Estimated by a model fitted to DFT

According to ML-estimated r²SCAN+rVV10, Hf2Si(101)/PbSe(100) (remark: this method failed a lab check: work of separation) has a W_sep of 1.9 J/m^2.
At the ML-estimated r²SCAN+rVV10 level, Cu(111)/ZrMo2O8(20-1) (remark: this method failed a lab check: work of separation) shows a W_sep of 1 J/m^2.